Estimated by a model fitted to DFT

R-3c Cr2O3(10-11) on Pm-3m Ca3PN(100)
functional: surrogate r²SCAN+rVV10
work of separation: 2.28 J/m²

L12 CuAu₃ (111)/rhombohedral Bi₂Te₃ (0001)
functional: surrogate r²SCAN+rVV10
remark: this method failed a lab check: work of separation
work of separation: 0.83 J/m²

film of Bi (0001) on IrO₂ (110)
functional: surrogate r²SCAN+rVV10
remark: this method has passed no lab check, and failed one on pairs that react
work of separation: 1.21 J/m²

P-6m2 InSe(0001) on P4/nmm PbClF(001)
functional: surrogate r²SCAN+rVV10
work of separation: 0.18 J/m²

tetragonal W₅Si₃ (101)/TiSi₂ (001) [Fddd]
functional: surrogate r²SCAN+rVV10
work of separation: 3.81 J/m²

Fm-3m Cu(110) on P-3m1 PdTe2(0001)
functional: surrogate r²SCAN+rVV10
work of separation: 1.91 J/m²

Im-3m Mo(100) on P21/m ZrSe3(101)
functional: surrogate r²SCAN+rVV10
remark: this method failed a lab check: work of separation
work of separation: 2.9 J/m²

Pnma MoGe2(100) on P21/c Pt5Se4(001)
functional: surrogate r²SCAN+rVV10
work of separation: 1.42 J/m²

Ba(110) on YTaO4(−111) (M′-fergusonite structure)
functional: surrogate r²SCAN+rVV10
remark: this method failed a lab check: a work of adhesion's change between two substrates
work of separation: 0.92 J/m²

orthorhombic CrB (111)/AlB2-type ThNi₂ (101̄1)
functional: surrogate r²SCAN+rVV10
work of separation: 3.72 J/m²

orthorhombic TcP₃ (100)/hexagonal AlN (101̄0)
functional: surrogate r²SCAN+rVV10
work of separation: 2.32 J/m²

Pt(001) on Mo-ended MoB2(0001) (rhombohedral MoB2 structure)
functional: surrogate r²SCAN+rVV10
remark: this method has passed no lab check, and failed one on pairs that react
work of separation: 5.94 J/m²

orthorhombic Ba₂ZnAs₂ (010)/cubic Ge (110)
functional: surrogate r²SCAN+rVV10
work of separation: 0.77 J/m²

P6/mmm YSi2(10-11) on P-43m Cu3TaS4(110)
functional: surrogate r²SCAN+rVV10
remark: this method failed a lab check: work of separation
work of separation: 0.91 J/m²

hexagonal Ta₂AlC (0001)/cubic LaRh₂ (100)
functional: surrogate r²SCAN+rVV10
work of separation: 4.5 J/m²

chalcopyrite MgGeAs₂ (001)/tetragonal GeO₂ (110)
functional: surrogate r²SCAN+rVV10
work of separation: 1.62 J/m²

tetragonal Ir₃Si (001)/α-CdP₂ (100)
functional: surrogate r²SCAN+rVV10
remark: this method failed a lab check: work of separation
work of separation: 2.65 J/m²

β-W (111)/tetragonal Co₂B (110)
functional: surrogate r²SCAN+rVV10
work of separation: 6.45 J/m²

Pm-3m LaPb3(110) on F-43m GaSb(110)
functional: surrogate r²SCAN+rVV10
remark: this method failed a lab check: work of separation
work of separation: 0.99 J/m²

hexagonal Mo₂GaC (0001)/rock-salt KF (100)
functional: surrogate r²SCAN+rVV10
remark: this method failed a lab check: work of separation
work of separation: 0.5 J/m²

P-421c Pd4Se(100) on Pm-3m PrCd(100)
functional: surrogate r²SCAN+rVV10
work of separation: 4.15 J/m²

P6/mmm YSi2(10-10) on Pm-3m BaZrO3(110)
functional: surrogate r²SCAN+rVV10
remark: this method failed a lab check: work of separation
work of separation: 1.08 J/m²

cubic TiC (100)/rhombohedral CuRhO₂ (011̄2)
functional: surrogate r²SCAN+rVV10
remark: this method failed a lab check: work of separation
work of separation: 2.72 J/m²

tetragonal TiAl (101)/α-BiTaO₄ (010)
functional: surrogate r²SCAN+rVV10
remark: this method failed a lab check: work of separation
work of separation: 1.42 J/m²

Pm-3m Ni3Ge(111) on P63/mmc GaSe(0001)
functional: surrogate r²SCAN+rVV10
remark: this method failed a lab check: work of separation
work of separation: 0.62 J/m²

rhombohedral CaPtF₆ (112̄0)/orthorhombic LaAsTe (001)
functional: surrogate r²SCAN+rVV10
work of separation: 1.72 J/m²

cubic Laves phase HfMo₂ (111)/trigonal CaMg₂Sb₂ (0001)
functional: surrogate r²SCAN+rVV10
remark: this method failed a lab check: work of separation
work of separation: 2.44 J/m²

cubic LaSb (100)/cubic TiC (100)
functional: surrogate r²SCAN+rVV10
work of separation: 1.13 J/m²

cubic SrTiO₃ (100)/cubic ZnS (100)
functional: surrogate r²SCAN+rVV10
work of separation: 1.23 J/m²

monoclinic Ga₂O₃ (100)/hexagonal BaNiO₃ (101̄0)
functional: surrogate r²SCAN+rVV10
work of separation: 0.89 J/m²

film of Sn (100) on LiF (110)
functional: surrogate r²SCAN+rVV10
remark: this method failed a lab check: a work of adhesion's change between two substrates
work of separation: 0.33 J/m²

tetragonal Pd₄Se (100)/bcc Nb (110)
functional: surrogate r²SCAN+rVV10
work of separation: 4.67 J/m²